{"compound": "trigonal CsAuTeO6", "space_group": "No. 149", "method": "ML-r2SCAN shifted to the HSE06 gap", "n(589 nm)": 2.09}
{"compound": "hexagonal SrLa4Si3O13", "space_group": "No. 173", "method": "ML-r2SCAN shifted to the HSE06 gap", "n(589 nm)": 1.85}
{"compound": "trigonal CaReBr6", "space_group": "No. 162", "method": "ML-r2SCAN+rVV10 shifted to the HSE06 gap", "n(589 nm)": 2.20}
{"compound": "orthorhombic NaLiB4O7", "space_group": "No. 43", "method": "ML-r2SCAN shifted to the HSE06 gap", "n(589 nm)": 1.56}
{"compound": "cubic CsLiMg2S3O12", "space_group": "No. 198", "method": "ML-r2SCAN shifted to the HSE06 gap", "n(589 nm)": 1.59}
{"compound": "trigonal CaAlIO6", "space_group": "No. 149", "method": "ML-r2SCAN shifted to the HSE06 gap", "n(589 nm)": 1.79}
{"compound": "monoclinic AgMgInTe3", "space_group": "No. 8", "method": "ML-r2SCAN+rVV10 shifted to the HSE06 gap", "n(589 nm)": 3.02}
{"compound": "Sr2ScFeS5", "space_group": "Cmc21", "method": "ML-r2SCAN shifted to the HSE06 gap", "n(589 nm)": 2.72}
{"compound": "tetragonal Cu10MnFe4Sn5S20", "space_group": "No. 121", "method": "ML-r2SCAN shifted to the HSE06 gap", "n(589 nm)": 3.56}
{"compound": "monoclinic Yb2Ge2MnSi2O10", "space_group": "No. 14", "method": "ML-r2SCAN+U shifted to the HSE06 gap", "n(589 nm)": 1.85}
{"compound": "monoclinic K2CaPaS4", "space_group": "No. 10", "method": "ML-r2SCAN shifted to the HSE06 gap", "n(589 nm)": 2.14}
{"compound": "Bi6Sb4S25", "space_group": "P1", "method": "ML-r2SCAN+rVV10 shifted to the HSE06 gap", "n(589 nm)": 3.48}